Neither calculated nor measured, every value below is a machine-learned model's estimate of what the named method would find. Some random noise has been added.

The surrogate HSE06 data give the neutral-interstitial binding energy for the complex formed when a single Mn interstitial joins a single Al4V defect in Si as 1.9 eV.
Evaluating the segregation energy for a substitutional Sb atom at the Si(110) face beneath a layer of V3Ge (remark: an idealized interface) with surrogate r2SCAN gives about -0.6 eV.
The surrogate r2SCAN number for the interface segregation energy (lowest-energy interface site minus semiconductor bulk site) of a single Na interstitial at the interface of Si(111) with an overlayer of ScPt3 (remark: an idealized interface) is -1.3 eV.
With exchange and correlation described by surrogate HSE06, the interstitial trapping energy for interstitial vanadium bound to a vacancy with three As on neighbouring lattice sites in Si (Fd-3m) (remark: all defects neutral) is 2.50 eV.
Modelling a pair of adjacent defects in MoS2 (P63/mmc) comprising the Ti_Mo substitutional defect and substitutional Ag on the Mo site with surrogate HSE06, one finds that the neutral complex binding energy is 0.87 eV.
Based on surrogate HSE06, the complex binding energy (sum of the two neutral formation energies minus that of the neutral pair) for the 1NN complex of Br at a site normally held by Ge with a single Zn interstitial in Ge (Fd-3m) is estimated at 2.3 eV.
This section concerns one S atom in an interstitial position with the Pd_Ti substitutional defect as its nearest neighbour in rutile TiO2, whose binding energy (cost of moving the two defects far apart, all species neutral) in surrogate HSE06 is 2.4 eV.
Applied to a single Zn interstitial directly beside Ta occupying one Ce site in fluorite CeO2, surrogate HSE06 gives the complex binding energy (sum of the two neutral formation energies minus that of the neutral pair) as 1.6 eV.
Based on surrogate HSE06, the neutral binding energy (referenced to the two isolated neutral defects, positive if pairing is favoured) for Au substituting for Ge immediately neighbouring the Co_Ge substitutional defect in Ge is estimated at 0.3 eV.
The surrogate HSE06 value of the neutral-interstitial binding energy for the vacancy-dopant cluster Sn3V in Ge (Fd-3m) with interstitial N attached is about 3.0 eV.
In this work, the binding energy for the 1NN complex of a single Co atom replacing B with Sb on the N sublattice in cubic BN (remark: all defects neutral) at the surrogate HSE06 level is 3.0 eV.
Surrogate HSE06 puts the neutral binding energy (referenced to the two isolated neutral defects, positive if pairing is favoured) for a vacancy on the La sublattice in La2O3 (P-3m1) after capturing a single Pd interstitial at about 5.91 eV.
If surrogate r2SCAN is used for a film of Cu(111) on Pd2Si(10-11) (Fe2P structure) with N at an areal density of 5.9 nm^-2 at the interface (remark: not checked against measurements), the resulting impurity-modified work of separation is 2.4 J/m2.
Surrogate HSE06 puts the pair binding strength (energy by which the neutral pair lies below its separate neutral constituents) for the nearest-neighbour configuration of an extra vanadium atom between lattice sites and an extra S atom between lattice sites in Ge at 1.2 eV.
Modelling the interface between Ru(0001) and B-ended ScB2(11-21) (aluminium diboride structure) containing O at a coverage of 0.60 ML (remark: this method has passed no lab check, and failed one on pairs that react) with surrogate r2SCAN+rVV10, one finds that the relaxed work of separation (impurity left on the energetically preferred surface) is 1.43 J/m².
Result for the Co(0001)/X2 oxyorthosilicate-type Y2SiO5(001) interface after the addition of 5.2 atoms/nm² of F (remark: this method failed a lab check: a work of adhesion's change between two substrates), surrogate r2SCAN+rVV10 level, relaxed work of adhesion: about 1.33 J/m2.
